Values estimated by a neural network for known or invented materials (not first-principles results):

Compound; Space group; System; Functional; Remark; Ionization energy [eV]
orthorhombic BiCuH2; Pnma; (001) surface plane, from the bulk band edges; ML-r²SCAN+rVV10; -; 4.42
Fe2B2O5; P1; (001) surface, from the bulk band edges; ML-DFT-HSE06; -; 5.40
cubic ordered GaSb0.75P0.25; P-43m; (110) surface plane, from the bulk band edges; ML-r²SCAN+rVV10; -; 4.74
Mg3Zn2Cu4Si2TeSe10; P21/m; (10-2) surface, from the bulk band edges; ML-DFT-r2SCAN; -; 5.14
monoclinic lanthanum niobate; C2/c; (11-1) surface plane, from the bulk band edges; ML-DFT-r2SCAN; -; 5.50
cubic barium manganite; Pm-3m; (110) surface plane, from the bulk band edges; ML-r²SCAN+U; -; 6.10
Y2UBi2MoO12; P-1; (010) surface, from the bulk band edges; ML-DFT-HSE06; -; 7.23
monoclinic BaSb2Sc4O12; C2/c; (001) surface plane, from the bulk band edges; ML-DFT-HSE06; -; 6.30
rhombohedral CsGdSe2; R-3m; (10-14) surface plane, from the bulk band edges; ML-DFT-HSE06; -; 4.84
La3ScAl2Cl12F6; P-1; (001) surface, from the bulk band edges; ML-DFT-HSE06; -; 9.07
triclinic Nd2SiO4Se; P-1; (001) surface plane, from the bulk band edges; ML-DFT-HSE06; 4f levels left out; 5.71
AcGa(PO4)2; P-3; (11-20) surface, from the bulk band edges; ML-DFT-r2SCAN; -; 8.32